Approximate values: calculated results with some random noise added.

The value we adopt for the approximate r2SCAN+rVV10 with HSE06 band edges valence band lineup (SiC measured from MgF$_{2}$) of the 4H SiC(10$\bar{1}$0)/tetragonal MgF$_{2}$(110) interface is about 6.43 eV.
The conduction band lineup (AgSbO$_{3}$ measured from PbTiO$_{3}$) obtained with approximate dielectric-dependent hybrid with spin–orbit coupling for PbTiO3/AgSbO3 on SrTiO3(001) (remark: this method failed a lab check: barrier for electrons) is -2.1 eV.
The approximate DFT (r2SCAN) number for the migration barrier in all three dimensions of Au migration by the interstitial mechanism in YF3 (Pnma, orthorhombic, charge +3) is 1.7 eV.
The approximate DFT (r2SCAN) prediction for the transition level ε(0/2-) measured from the VBM of a V$_{O}$-V$_{O}$ pair in ZrSiO$_{4}$ (I4$_{1}$/amd, no. 141) is about 4.57 eV.
We consider the tetragonal CdZnTe$_{2}$(112) [zincblende (110)]/rhombohedral ZrCl$_{2}$(0001) interface, for which the approximate r2SCAN+rVV10 with HSE06 band edges conduction band lineup (CdZnTe$_{2}$ measured from ZrCl$_{2}$) is about -0.67 eV.
Approximate hybrid DFT (HSE06) puts the shift of ΔE$_{v}$ and ΔE$_{c}$ (Si − Si$_{0.75}$Ge$_{0.25}$) for C_Ge or C_Si at the interface between Si and the Si$_{0.75}$Ge$_{0.25}$(001) substrate (1.66×10¹⁴ cm⁻²) (remark: the alloy is an ordered stand-in) at 0.01 eV.
In the approximate PBE0 description of a Hf$_{Ge}$-Y$_{Ge}$ pair in α-quartz GeO$_{2}$ (remark: Hf_Ge–Y_Ge(0) is lower with its parts further apart; Y_Ge can rearrange into a lower defect), the E$_{b}$ for Hf$_{Ge}$ (q = 0) + Y$_{Ge}$ (q = 0) → (Hf$_{Ge}$–Y$_{Ge}$) (q = 0) (isolated defects minus complex) is 0.4 eV.
Q: What is the approximate hybrid DFT (HSE06) E$_{b}$ for Fermi level at the host's own trapped hole's level (isolated defects minus complex) for a C$_{O}$-La$_{Hf}$ pair in ferroelectric orthorhombic HfO$_{2}$ (remark: the host may rearrange around C_O–La_Hf(+5); C_O–La_Hf(+5) may not be converged; the host may rearrange around C_O(+6); C_O(+6) may not be converged; the host may rearrange around La_Hf(+2))? A: about 0.7 eV.
We report the approximate HSE06 with spin–orbit coupling valence band lineup (In$_{0.1875}$Al$_{0.6875}$Ga$_{0.125}$As$_{0.75}$Sb$_{0.25}$ measured from In$_{0.625}$Al$_{0.375}$As) for the junction between In$_{0.1875}$Al$_{0.6875}$Ga$_{0.125}$As$_{0.75}$Sb$_{0.25}$ and InAlAs (In fraction 0.625), (001) orientation, at the in-plane lattice constant of InP as about 0.1 eV.
The value we adopt for the approximate hybrid DFT (HSE06) E$_{b}$ for Al$_{Sn}$ (q = 0) + Zn$_{Sn}$ (q = 0) → (Al$_{Sn}$–Zn$_{Sn}$) (q = 0) (isolated defects minus complex) of an Al$_{Sn}$-Zn$_{Sn}$ pair in rutile SnO$_{2}$ (P4$_{2}$/mnm, no. 136) (remark: the host may rearrange around Al_Sn–Zn_Sn(0)) is about 1.5 eV.
According to approximate HSE06 with spin–orbit coupling, the valence band lineup (In$_{0.625}$Ga$_{0.375}$As measured from In$_{0.9375}$Al$_{0.0625}$As$_{0.75}$P$_{0.25}$) for the junction between InGaAs (In fraction 0.625) and In$_{0.9375}$Al$_{0.0625}$As$_{0.75}$P$_{0.25}$, (001) orientation, at the in-plane lattice constant of InP equals -0.06 eV.
